ML-r²SCAN, quasi-harmonic to first order predicts that hexagonal Hf2CdFe3GeB3 [P-62m] has a r2SCAN-calculated average linear thermal expansivity at T = 300 K of 9.0 ×10⁻⁶ K⁻¹.
ML-r²SCAN, quasi-harmonic to first order gives ScZrAl2 [Cmmm] a r2SCAN-calculated average linear thermal expansivity at T = 300 K of 9.9 ×10⁻⁶ K⁻¹.